Machine-learning estimates, not calculations

formula	theory	remark	ideal work of separation (W_sep) [J/m²]
film of TaNi2(001) [I4/mmm] on TaON(100) [P2_1/c]	ML-predicted r2SCAN+rVV10	this method failed a lab check: work of separation	1.78